Rough figures, taken from calculations and perturbed at random

approximate HSE06 predicts that As replacing a N atom next to Ca on the Ga site in wurtzite GaN in P63mc (remark: As_N–Ca_Ga can rearrange into a lower defect) has a binding energy (positive if they attract) (As_N(+1) + Ca_Ga(+1) → As_N–Ca_Ga(+2)) of 1.24 eV.